Q: What does ML-r2SCAN shifted to the HSE06 gap give for BaH2Te2O8 (P21/c)?
A: The onset of direct absorption at 10 per μm is 5.4 eV.

Task: estimate the ML-r2SCAN shifted to the HSE06 gap result for triclinic Li₂BaSnS₄ (P1, No. 1).
Answer: onset of direct absorption at 10 per μm 4.1 eV

Q: What does ML-r2SCAN+rVV10 shifted to the HSE06 gap give for C8H8N8S2Zn (P-1)?
A: The onset of direct absorption at 10 per μm is 5.1 eV.

Q: What does ML-r2SCAN+rVV10 shifted to the HSE06 gap give for S17H15ClO (P-1)?
A: The onset of direct absorption at 10 per μm is 4.1 eV.

Task: estimate the ML-r2SCAN+rVV10 shifted to the HSE06 gap result for monoclinic C₂₆H₁₈F₈N₄O₈ (P2₁, No. 4).
Answer: onset of direct absorption at 10 per μm 4.2 eV

Q: What does ML-r2SCAN+U shifted to the HSE06 gap give for orthorhombic Cu₂ZnO₃ (F222, No. 22)?
A: The onset of direct absorption at 10 per μm is 3.2 eV.

Q: What does ML-r2SCAN+rVV10 shifted to the HSE06 gap give for C14H15BrN2O (P21)?
A: The onset of direct absorption at 10 per μm is 4.7 eV.

Q: What does ML-r2SCAN shifted to the HSE06 gap + spin-orbit coupling give for orthorhombic Ba₄Ac₂LaAlSe₁₀ (Cmc2₁, No. 36)?
A: The onset of direct absorption at 10 per μm is 3.5 eV.

Task: estimate the ML-r2SCAN+rVV10 shifted to the HSE06 gap result for Pb7As4Se13 (C2/m).
Answer: onset of direct absorption at 10 per μm 1.8 eV

Task: estimate the ML-r2SCAN+rVV10 shifted to the HSE06 gap result for triclinic P₃H₇N₅O₆ (P1̄, No. 2).
Answer: onset of direct absorption at 10 per μm 8.3 eV

Q: What does ML-r2SCAN+rVV10 shifted to the HSE06 gap give for monoclinic Rb₂Cu₂ZrS₄ (C2/m, No. 12)?
A: The onset of direct absorption at 10 per μm is 2.4 eV.

Q: What does ML-r2SCAN+rVV10 shifted to the HSE06 gap give for rhombohedral YAsSe₃ (R3m, No. 160)?
A: The onset of direct absorption at 10 per μm is 1.8 eV.

Task: estimate the ML-r2SCAN+rVV10 shifted to the HSE06 gap result for triclinic KNaS₂O₇ (P1̄, No. 2).
Answer: onset of direct absorption at 10 per μm 9.2 eV

Task: estimate the ML-r2SCAN shifted to the HSE06 gap result for monoclinic ordered K₂Mg₀.₅Cd₀.₅Sn (C2/m, No. 12).
Answer: onset of direct absorption at 10 per μm 1.3 eV

Task: estimate the ML-r2SCAN+rVV10 shifted to the HSE06 gap result for H12C12S2N2O9 (P-1).
Answer: onset of direct absorption at 10 per μm 4.0 eV

Task: estimate the ML-r2SCAN shifted to the HSE06 gap result for triclinic Na₃V₃HgGe₂Se₈S₄ (P1̄, No. 2).
Answer: onset of direct absorption at 10 per μm 2.2 eV

Task: estimate the ML-r2SCAN+U shifted to the HSE06 gap result for SrV4O8 (C2/m).
Answer: onset of direct absorption at 10 per μm 1.9 eV

Task: estimate the ML-r2SCAN shifted to the HSE06 gap result for cubic Ba₂BiRuO₆ (Fm3̄m, No. 225).
Answer: onset of direct absorption at 10 per μm 2.2 eV

Q: What does ML-r2SCAN shifted to the HSE06 gap give for monoclinic Ag₂Ge₂O₇ (C2/c, No. 15)?
A: The onset of direct absorption at 10 per μm is 2.5 eV.

Q: What does ML-r2SCAN+rVV10 shifted to the HSE06 gap give for orthorhombic Tl₂RbBr₃Cl (Amm2, No. 38)?
A: The onset of direct absorption at 10 per μm is 1.6 eV.

Q: What does ML-r2SCAN shifted to the HSE06 gap give for monoclinic CaCr₂O₇ (calcium dichromate) (C2/c, No. 15)?
A: The onset of direct absorption at 10 per μm is 4.2 eV.

Task: estimate the ML-r2SCAN shifted to the HSE06 gap result for SrGe(PO4)2 (C2/c).
Answer: onset of direct absorption at 10 per μm 7.8 eV

Task: estimate the ML-r2SCAN+rVV10 shifted to the HSE06 gap result for monoclinic ordered CsGaTe₀.₅Se₁.₅ (Cm, No. 8).
Answer: onset of direct absorption at 10 per μm 3.6 eV

Task: estimate the ML-r2SCAN shifted to the HSE06 gap result for rhombohedral ZnAlAsTe (R3m, No. 160).
Answer: onset of direct absorption at 10 per μm 3.3 eV

Task: estimate the ML-r2SCAN shifted to the HSE06 gap result for monoclinic ordered Cs₀.₄Rb₀.₆F (C2/m, No. 12).
Answer: onset of direct absorption at 10 per μm 8.5 eV

Task: estimate the ML-r2SCAN+rVV10 shifted to the HSE06 gap result for rhombohedral TaHTeS (R3m, No. 160).
Answer: onset of direct absorption at 10 per μm 2.5 eV

Task: estimate the ML-r2SCAN+rVV10 shifted to the HSE06 gap result for orthorhombic Ba₂TmInSe₅ (Cmc2₁, No. 36).
Answer: onset of direct absorption at 10 per μm 3.3 eV

Q: What does ML-r2SCAN+rVV10 shifted to the HSE06 gap give for Al3GaS6 (Cmc21)?
A: The onset of direct absorption at 10 per μm is 4.5 eV.

Task: estimate the ML-r2SCAN shifted to the HSE06 gap + spin-orbit coupling result for monoclinic Rb₂YLaTe₄ (P2/m, No. 10).
Answer: onset of direct absorption at 10 per μm 2.8 eV

Task: estimate the ML-r2SCAN shifted to the HSE06 gap result for Li5NClBr (Imm2).
Answer: onset of direct absorption at 10 per μm 4.6 eV

Q: What does ML-r2SCAN+rVV10 shifted to the HSE06 gap give for trigonal Sc₂₁Mn₂GeBr₃₆ (P3m1, No. 156)?
A: The onset of direct absorption at 10 per μm is 1.5 eV.

Task: estimate the ML-r2SCAN shifted to the HSE06 gap + spin-orbit coupling result for cubic Fr₂NaGaF₆ (Fm3̄m, No. 225).
Answer: onset of direct absorption at 10 per μm 8.7 eV